These calculated values have been blurred a little, so none is exact

Q: What does approximate HSE give for Sc on Hf's site next to Sc on Hf's site in monoclinic HfO2 (P21/c) (remark: the host may rearrange around Sc_Hf–Sc_Hf(+2); the host may rearrange around Sc_Hf(+1))?
A: The binding energy (positive if they attract) (Sc_Hf(+1) + Sc_Hf(+1) → Sc_Hf–Sc_Hf(+2)) is 1.48 eV.

Q: What does approximate r²SCAN give for Zr migration by the vacancy mechanism in NiSi2 (Fm-3m) (fluorite-type, on Ni's site, paired with a vacancy of Ni) (remark: In r2SCAN the search met a form with two or more host atoms on other elements' sites, 2.4 eV under the path's top; The r2SCAN search in 96 sites also met a path whose top is at only about 3.2 eV)?
A: The migration barrier (at least along [0 1 1]) is 3.75 eV.

Task: estimate the approximate HSE result for N_O–V_In in ZnGaInO4 (P2/m, #10) (ordered alloy) (remark: N_O–v_In(+4) may not be converged; N_O–v_In(+2) may not be converged).
Answer: transition level below conduction band (+4/+2) 2.05 eV

Q: What does approximate r²SCAN give for interstitial cobalt diffusion in 3C-SiC (neutral charge state, unpaired electrons: 1)?
A: The migration barrier (in all three dimensions) is 2.2 eV.

Task: estimate the approximate HSE result for P_C–C_i in C (Fd-3m, #227) (remark: P_C–C_i(+1) is lower with its parts further apart).
Answer: binding energy (positive if they attract) (P_C(+1) + C_i(0) → P_C–C_i(+1)) 1.14 eV

Task: estimate the approximate HSE result for Al_Zn–V_Te in ZnTe (remark: Al_Zn–v_Te can rearrange into a lower defect).
Answer: transition level above valence band (+3/+1) 0.11 eV

Task: estimate the approximate HSE result for interstitial molybdenum diffusion in rutile GeO2 (2+ charge state, unpaired electrons: 2).
Answer: migration barrier (along [0 0 1]) 2.58 eV

Task: estimate the approximate HSE result for As on Te's site next to a vacancy of Cd in zinc-blende CdTe (F-43m) (remark: the host may rearrange around As_Te–v_Cd(-1); As_Te–v_Cd can rearrange into a lower defect).
Answer: binding energy (positive if they attract) (As_Te(-1) + v_Cd(0) → As_Te–v_Cd(-1)) 0.79 eV

Q: What does approximate HSE give for Sc on Zr's site next to Ti on Zr's site in monoclinic ZrO2 (P21/c)?
A: The binding energy (positive if they attract) (Sc_Zr(-1) + Ti_Zr(0) → Sc_Zr–Ti_Zr(-1)) is -0.13 eV.

Task: estimate the approximate HSE result for Si_Al–V_O in theta-Al2O3 (C2/m, #12).
Answer: binding energy (positive if they attract) (Si_Al(0) + v_O(0) → Si_Al–v_O(0)) 1.01 eV

Q: What does approximate HSE give for H_i–H_i in rhombohedral AlLaO3 (R-3c, #167)?
A: The transition level above valence band (+2/0) is 3.23 eV.

Q: What does approximate HSE give for C on Ga's site next to In on Ga's site in wurtzite GaN (P63mc)?
A: The transition level above valence band (+1/0) is 2.8 eV.